Machine-learning estimates, not calculations

wurtzite gallium nitride in P63mc, no. 186, beryllium interstitial defect next to a manganese interstitial defect by ML-HSE06 -> pairing energy for Be(i)⁺² + Mn(i)⁰ + 2 e⁻ -> (Be(i)-Mn(i))⁰ (positive = bound) 0.92 eV
hafnia in Pca21, no. 29, calcium incorporated on the hafnium sublattice next to iodine incorporated on the oxygen sublattice by ML-estimated HSE06 -> pairing energy for Ca(Hf)⁰ + I(O)⁺⁴ -> (Ca(Hf)-I(O))⁺⁴ (positive = bound) 1.91 eV
bixbyite indium(III) oxide in Ia-3, no. 206, nickel incorporated on the indium sublattice next to an oxygen vacancy by estimated HSE06 -> pairing energy for Ni(In)⁰ + V(O)⁺² -> (Ni(In)-V(O))⁺² (positive = bound) 0.67 eV
theta-aluminum oxide, lutetium incorporated on the aluminum sublattice next to silicon incorporated on the aluminum sublattice by estimated HSE06 -> pairing energy for Lu(Al)⁰ + Si(Al)⁺¹ -> (Lu(Al)-Si(Al))⁺¹ (positive = bound) 0.11 eV